| Formula | Symmetry | System | Theory | Result |
|---|---|---|---|---|
| MgZnSnIrSbO8 | P21 | (100) surface | ML-r2SCAN meta-GGA | E<sub>surf</sub> 0.73 J/m2 |
| cubic GeSCl<sub>2</sub> | I-43m, #217 | - | ML-r²SCAN+rVV10 | predicted E<sub>gap</sub> 3.65 eV |